Properties predicted by machine learning:

We ran ML-DFT (r2SCAN) on a neutral Sc vacancy in ScNiGa in Pnma (Sc-rich) and found that its defect formation energy is 3.24 eV.
When a neutral missing Fe atom in tetragonal CaFeGe in P4/nmm (Fe-rich chemical potentials) is calculated with ML-DFT (r2SCAN), the defect formation energy is 0.81 eV.
When a neutral missing H atom in orthorhombic CdH₃Na in Pnma (H-rich chemical potentials) is calculated with ML-DFT (r2SCAN), the defect formation energy is 0.73 eV.
We ran ML-DFT (r2SCAN) on a neutral C vacancy in Sc3CSb in Immm (C-rich) and found that its defect formation energy is 2.30 eV.
We ran ML-r2SCAN+rVV10 on a neutral missing Se atom in monoclinic Bi₂LaNa₃Se₆ in C2/m (Se-rich chemical potentials) and found that its defect formation energy is 2.91 eV.
When a neutral missing Ca atom in rhombohedral CaO₁₂P₃TaTi in R3c (Ca-rich chemical potentials) is calculated with ML-DFT (r2SCAN), the defect formation energy is 4.24 eV.
When a neutral Ta vacancy in CuInO(TaO4) in Pnma (Ta-rich) is calculated with ML-DFT (r2SCAN), the defect formation energy is 14.87 eV.
We ran ML-DFT (r2SCAN) on a neutral missing Si atom in orthorhombic Cr₂Nb₄Si₅ in Ibam (Si-rich chemical potentials) and found that its defect formation energy is 2.08 eV.